Estimated by a model fitted to DFT

ML-estimated HSE run on tungstenite (WS2) in P6_3/mmc, potassium-hydrogen pair (K(i)–H(i)) finished: binding energy E_b (isolated defects minus complex) for neutral defects = 1.27 eV
ML-predicted HSE run on anatase TiO2 in I41/amd, Ca on Ti's site next to F on O's site finished: binding energy E_b (isolated defects minus complex) for Ca(Ti)^+1 + F(O)^+1 -> (Ca(Ti)–F(O))^+2 = 0.23 eV
surrogate r²SCAN run on W, migration of the Fe(W)–V(W) pair finished: migration barrier = 1.88 eV
surrogate HSE run on MgO, interstitial titanium (Ti(i)) diffusion, 1+ charge state finished: migration barrier = 1.01 eV
estimated HSE run on C in Fd-3m, chlorine-nitrogen pair (Cl(i)–N(C)) (remark: shallow levels aren't counted) finished: (+2/+1) thermodynamic transition level above the valence band edge = 0.64 eV
ML-predicted r²SCAN run on In2O3 in Ia-3, interstitial tantalum (Ta(i)) diffusion, bixbyite, 3+ charge state finished: migration barrier = 1.89 eV
surrogate HSE run on h-BN in P63/mmc, Be on B's site next to S on N's site finished: binding energy E_b (isolated defects minus complex) for neutral defects = 5.87 eV
estimated HSE run on ordered Hf0.5Zr0.5O2 in Pc, nitrogen-indium pair (N(O)–In(Zr)), long-range-ordered alloy finished: binding energy E_b (isolated defects minus complex) for In(Zr)^-1 + N(O)^+3 -> (In(Zr)–N(O))^+2 = 1 eV
surrogate HSE run on beta-Ga2O3 in C2/m, cadmium-beryllium pair (Cd(Ga)–Be(Ga)) (remark: shallow levels aren't counted) finished: (+2/+1) thermodynamic transition level above the valence band edge = 0.32 eV
estimated HSE run on monoclinic ZrO2 in P21/c, Na on Zr's site next to interstitial O (remark: shallow levels aren't counted) finished: (-1/-3) thermodynamic transition level above the valence band edge = 1.99 eV
ML-estimated HSE run on beta-Si3N4 in P6_3/m, sulfur-niobium pair (S(N)–Nb(Si)) (remark: shallow levels aren't counted) finished: (-1/-2) thermodynamic transition level above the valence band edge = 4.85 eV
ML-HSE run on monoclinic HfO2 in P2_1/c, strontium-barium pair (Sr(Hf)–Ba(Hf)) finished: binding energy E_b (isolated defects minus complex) for Fermi energy at the conduction band edge = -0.38 eV
surrogate HSE run on GaN, chromium-silicon pair (Cr(i)–Si(Ga)) finished: binding energy E_b (isolated defects minus complex) for Si(Ga)^+1 + Cr(i)^+3 -> (Si(Ga)–Cr(i))^+4 = -1.49 eV
ML-HSE run on ZrSiO4 in I41/amd, Be on Zr's site next to C on Si's site finished: binding energy E_b (isolated defects minus complex) for Be(Zr)^0 + C(Si)^0 -> (Be(Zr)–C(Si))^0 = 1.13 eV
estimated HSE run on 4H-SiC in P63mc, P on Si's site next to interstitial Ni (remark: shallow levels aren't counted) finished: (+2/+1) thermodynamic transition level above the valence band edge = 0.45 eV
estimated HSE run on θ-Al2O3, lutetium-arsenic pair (Lu(Al)–As(Al)) (remark: shallow levels aren't counted) finished: (0/-2) thermodynamic transition level above the valence band edge = 5.66 eV
ML-predicted HSE run on Sc2O3 in Ia-3, interstitial palladium (Pd(i)) diffusion, bixbyite, 2+ charge state finished: migration barrier = 1.87 eV
ML-predicted HSE run on cubic Y2O3 in Ia-3, Ge on Y's site next to Mo on Y's site finished: binding energy E_b (isolated defects minus complex) for Ge(Y)^+1 + Mo(Y)^+1 -> (Ge(Y)–Mo(Y))^+2 = 0.27 eV
ML-predicted HSE run on AlN, chlorine-tantalum pair (Cl(i)–Ta(Al)) finished: binding energy E_b (isolated defects minus complex) for Ta(Al)^+2 + Cl(i)^0 -> (Ta(Al)–Cl(i))^+2 = 0.59 eV
ML-HSE run on zinc-blende GaP in F-43m, Hf on Ga's site next to Si on Ga's site (remark: shallow levels aren't counted) finished: donor ionization energy (+1/0) = 0.01 eV
ML-predicted r²SCAN run on Si in Fd-3m, vanadium migration by the interstitial mechanism, diamond-cubic, charge +1 finished: migration barrier = 1.26 eV
ML-predicted r²SCAN run on SnO in P4/nmm, La migration by the interstitial mechanism, tetragonal, charge +3 finished: migration barrier = 1.13 eV
ML-predicted HSE run on InGaZnO4 in P2/m, Si on O's site next to Y on Ga's site, an ordered alloy finished: binding energy E_b (isolated defects minus complex) for Si(O)^0 + Y(Ga)^0 -> (Si(O)–Y(Ga))^0 = 0.16 eV
estimated HSE run on zinc-blende ZnSe in F-43m, Re on Zn's site next to a vacancy of Se finished: binding energy E_b (isolated defects minus complex) for Fermi energy at the conduction band edge = 1.35 eV
estimated HSE run on ZnO, antimony-phosphorus pair (Sb(Zn)–P(O)) (remark: shallow levels aren't counted) finished: (+3/+2) thermodynamic transition level above the valence band edge = 0 eV
surrogate HSE run on HfSiO4 in I4_1/amd, niobium-indium pair (Nb(Hf)–In(Si)) finished: binding energy E_b (isolated defects minus complex) for Fermi energy at the valence band edge = 0.08 eV
ML-HSE run on rutile SnO2, sulfur-magnesium pair (S(O)–Mg(Sn)) finished: binding energy E_b (isolated defects minus complex) for Mg(Sn)^-2 + S(O)^+2 -> (Mg(Sn)–S(O))^0 = 2.48 eV
estimated HSE run on Si2N2O in Cmc2_1, sodium-vacancy pair (Na(i)–V(Si)) (remark: shallow levels aren't counted) finished: (-1/-2) thermodynamic transition level above the valence band edge = 2.84 eV
ML-estimated HSE run on rutile GeO2 in P42/mnm, I on O's site next to Zr on Ge's site (remark: shallow levels aren't counted) finished: (+2/+1) thermodynamic transition level above the valence band edge = 0.53 eV
estimated HSE run on molybdenite (MoS2) in P6_3/mmc, oxygen-iron pair (O(i)–Fe(i)) finished: binding energy E_b (isolated defects minus complex) for neutral defects = 0.22 eV
surrogate r²SCAN run on SiGe in F-43m, Ba migration by the interstitial mechanism, ordered zinc-blende, charge +2 finished: migration barrier = 1.57 eV
ML-predicted HSE run on InP, tin-chlorine pair (Sn(In)–Cl(P)) finished: binding energy E_b (isolated defects minus complex) for Fermi energy at the conduction band edge = 0.51 eV